* Y6Al2V5Si5 (space group Fmm2): ML-r²SCAN intraband plasma frequency 1.4 eV
* W2Ir7Tl intermetallic (space group I4/mmm): ML-r²SCAN intraband plasma frequency 4.1 eV
* Cu8W2Fe intermetallic (space group C2/m): ML-r²SCAN intraband plasma frequency 3.3 eV
* V3Sn intermetallic (space group Imm2): ML-r²SCAN intraband plasma frequency 1.8 eV
* Y2Ga3Al2 intermetallic (space group Cmcm): ML-r²SCAN intraband plasma frequency 3.4 eV
* BaSrAs (barium strontium arsenide) (space group P21/m): ML-r²SCAN+rVV10 intraband plasma frequency 1.2 eV
* Rh4Cu3Sn2 intermetallic (space group P-3m1): ML-r²SCAN intraband plasma frequency 4.4 eV
* N16H8Cl4I3S12 (space group P-1): ML-r²SCAN+rVV10 intraband plasma frequency 0.7 eV
* Ba2PdGa3 intermetallic (space group Pmm2): ML-r²SCAN intraband plasma frequency 3.3 eV
* NiPt3Al6 (space group P-4): ML-r²SCAN intraband plasma frequency 5.1 eV
* Rb2Sc(IO3)6 (space group R-3): ML-r²SCAN intraband plasma frequency 0.7 eV
* Sr3Ga2Ge2 (strontium gallium germanide) (space group Immm): ML-r²SCAN intraband plasma frequency 2.4 eV
* Ti2PdZn3 intermetallic (space group Fmmm): ML-r²SCAN intraband plasma frequency 3.2 eV
* PdCuTe6 (palladium copper telluride) (space group P4/mmm): ML-r²SCAN intraband plasma frequency 5.5 eV
* CsAgSn5As2Pd2 (space group Cm): ML-r²SCAN+rVV10 intraband plasma frequency 3.5 eV
* BaRhIrSi2 (barium rhodium iridium silicide) (space group I-4m2): ML-r²SCAN intraband plasma frequency 3.5 eV